Estimates for ideal, clean interfaces

With surrogate r²SCAN+rVV10, we obtain for PbClF(001) on an ilmenite-type CaSnO3(01-12) substrate a work of separation of 0.76 J m-2.
Calculations on P6/mmm ScB2(10-11) on P-3m1 Sb2Te(0001) with surrogate r²SCAN+rVV10 yield a work of separation of 1.09 J m-2.
Calculations on Pm-3m KZnF3(110) on F-43m CuI(110) with surrogate r²SCAN+rVV10 yield a work of separation of 0.51 J m-2.
With surrogate r²SCAN+rVV10, we obtain for Sc2Si2O7(010) on an ε-GaSe(0001) substrate a work of separation of 0.37 J m-2.
With surrogate r²SCAN+rVV10, we obtain for Pm-3m ScRh3(110) on Im-3m W(110) a work of separation of 5.39 J m-2.
Calculations on Pd(111) on CuAl2-type W2B(101) with surrogate r²SCAN+rVV10 (remark: this method has passed no lab check, and failed one on pairs that react) yield a work of separation of 4.8 J m-2.
Calculations on CoGa(110) on a KPrTe2(10-14) substrate with surrogate r²SCAN+rVV10 (remark: this method failed a lab check: work of separation) yield a work of separation of 0.9 J m-2.
Calculations on Nb(100) on a CaTi2O4(021) substrate with surrogate r²SCAN+rVV10 yield a work of separation of 3.22 J m-2.
With surrogate r²SCAN+rVV10, we obtain for Cd(0001) on a PaIr3(100) substrate a work of separation of 3.03 J m-2.
With surrogate r²SCAN+rVV10, we obtain for Tc(0001) on a Pd2Si(10-10) substrate a work of separation of 3.9 J m-2.
With surrogate r²SCAN+rVV10, we obtain for Ag(111) on a Pb(100) substrate a work of separation of 1.41 J m-2.
With surrogate r²SCAN+rVV10, we obtain for YN(100) on a Ca3VN3(100) substrate a work of separation of 0.43 J m-2.
Calculations on VRh3(100) on a Na2Te(111) substrate with surrogate r²SCAN+rVV10 (remark: this method failed a lab check: work of separation) yield a work of separation of 1.01 J m-2.
Calculations on P6/mmm VB2(10-11) on P6/mmm LaCu2(0001) with surrogate r²SCAN+rVV10 yield a work of separation of 2.75 J m-2.
With surrogate r²SCAN+rVV10, we obtain for Fm-3m TiC(100) on P-4m2 HgCdTe2(100) [zincblende (110)] (remark: this method failed a lab check: work of separation) a work of separation of 0.47 J m-2.
Calculations on TmTl(111) on a Mo2B(101) substrate with surrogate r²SCAN+rVV10 yield a work of separation of 2.99 J m-2.
Calculations on Pmmn Ag3Sn(100) on F-43m VFeSb(110) with surrogate r²SCAN+rVV10 (remark: this method failed a lab check: work of separation) yield a work of separation of 2.17 J m-2.
With surrogate r²SCAN+rVV10, we obtain for CoAl(110) on a Li2CN2(101) substrate (remark: this method failed a lab check: work of separation) a work of separation of 0.49 J m-2.
With surrogate r²SCAN+rVV10, we obtain for CuZn(110) on ZnF2(110) (rutile structure) (remark: this method failed a lab check: a work of adhesion's change between two substrates) a work of separation of 0.6 J m-2.
With surrogate r²SCAN+rVV10, we obtain for TiAlN2(110) [rock salt (100)] on a Ba2Nb5O9(001) substrate a work of separation of 2.91 J m-2.
With surrogate r²SCAN+rVV10, we obtain for TiSi2(001) (Fddd) on a PtSi(101) substrate a work of separation of 3.25 J m-2.
With surrogate r²SCAN+rVV10, we obtain for W(110) on MgB2(10−11) (aluminium diboride structure) (remark: this method has passed no lab check, and failed one on pairs that react) a work of separation of 4.27 J m-2.
With surrogate r²SCAN+rVV10, we obtain for Mo3Ga(110) on a RhTe(10-10) substrate a work of separation of 3.08 J m-2.
Calculations on Ag2F(10-10) on an InGaO3(10-12) substrate with surrogate r²SCAN+rVV10 (remark: this method failed a lab check: work of separation) yield a work of separation of 1.16 J m-2.
With surrogate r²SCAN+rVV10, we obtain for PrH2(110) on a TaAs2(20-1) substrate a work of separation of 1.85 J m-2.
With surrogate r²SCAN+rVV10, we obtain for Lu(0001) on a MoSi2(101) substrate a work of separation of 3.83 J m-2.
Calculations on Pm-3m YZn(111) on P63/mmc WSe2(0001) with surrogate r²SCAN+rVV10 (remark: this method failed a lab check: work of separation) yield a work of separation of 1.05 J m-2.
Calculations on YPt2(110) on a trigonal SiO2(10-10) substrate with surrogate r²SCAN+rVV10 (remark: this method failed a lab check: work of separation) yield a work of separation of 2.81 J m-2.
With surrogate r²SCAN+rVV10, we obtain for Li(111) on a VTc(111) substrate a work of separation of 2.65 J m-2.
With surrogate r²SCAN+rVV10, we obtain for Ta5B6(010) on a Lu2Ti2O7(100) substrate (remark: this method failed a lab check: work of separation) a work of separation of 1.43 J m-2.
With surrogate r²SCAN+rVV10, we obtain for ZnGa2O4(110) on a PbSe(110) substrate a work of separation of 0.82 J m-2.
Calculations on Pm-3m PrMg(110) on Fm-3m Co2FeAl(110) with surrogate r²SCAN+rVV10 yield a work of separation of 3 J m-2.